Learned estimates of DFT results.

## P-4m2 AlGaAs2(112) [zincblende (110)] on I-42d CdSiAs2(101)
ML-r2SCAN+rVV10 with HSE06 band edges results
E_v(AlGaAs2) - E_v(CdSiAs2): -0.2 eV

## Bi2Gd3O (P4/nmm), (1 1 1)-oriented surface
ML-DFT-r2SCAN results
γ_surf: 0.7 J/m²

## Au3Rh4S3Se2Y12 (P3m1)
ML-DFT-r2SCAN results
plasma frequency ω_p: 2.2 eV

## Pt2Sc2Si3 (Cmcm)
ML-DFT-r2SCAN results
plasma frequency ω_p: 2.4 eV

## amorphous TaC (atomic ratio Ta:C = 93:7, 2.569 g/cm3)
ML-r2SCAN+rVV10 results
remark: a learned potential made the glass
formation energy: 0.3 eV per atom

## Ta (Im-3m), dilute Ba solute
ML-DFT-r2SCAN results
enthalpy of dissolution of the solute from its elemental form: 5.0 eV

## Fe2Mn3O8SiY (P21/c)
ML-r2SCAN+U results
shear modulus G: 44 GPa

## Pmmn CuTe(001) on Ibam Ba2ZnAs2(010)
ML-r2SCAN+rVV10 with HSE06 band edges results
remark: this method failed a lab check
E_c − E_F at the interface: 1.0 eV